# Values estimated by a neural network for known or invented materials (not simulated directly)

According to ML-r2SCAN, Fe<sub>2</sub>GaMn<sub>2</sub>B<sub>4</sub> (Fm-3m) has a zero-point energy (ZPE) of 70.0 meV per atom.
At the ML-r2SCAN+rVV10 level, Fr2Se3 (Cmc21) shows a zero-point energy (ZPE) of 16.6 meV per atom.
According to ML-r2SCAN, Bi<sub>7</sub>Sc<sub>20</sub>SeS<sub>12</sub> (Cmc2<sub>1</sub>) has a zero-point energy (ZPE) of 35.4 meV per atom.
According to ML-r2SCAN, CeSnO<sub>4</sub> (P-1) has a zero-point energy (ZPE) of 61.6 meV per atom.
According to ML-r2SCAN+U, InYBi<sub>2</sub>O<sub>6</sub> (R3) has a zero-point energy (ZPE) of 50.8 meV per atom.
According to ML-r2SCAN, V<sub>2</sub>CuAgO<sub>6</sub> (C2/c) has a zero-point energy (ZPE) of 64.2 meV per atom.
At the ML-r2SCAN+U level, MnNi<sub>3</sub>Ca<sub>3</sub>O<sub>8</sub> (R-3m) shows a zero-point energy (ZPE) of 63.4 meV per atom.
At the ML-r2SCAN level, Zr<sub>5</sub>Sb<sub>3</sub>S (P6<sub>3</sub>/mcm) shows a zero-point energy (ZPE) of 29.5 meV per atom.